ML estimates

CaAu2(SO4)4 (P-3) | ML-r²SCAN | bulk modulus: 27 GPa
Sc9SnBi2Se6 (Immm) | ML-r²SCAN (remark: without LO-TO splitting) | highest zone-center phonon frequency: 259 cm-1
Ca2P2S6 (P2_1/c) | ML-r²SCAN | formation energy: -1.3 eV/atom
SrCu2F6 (I4/mmm) | ML-r²SCAN | hole mass: 2.9 m_e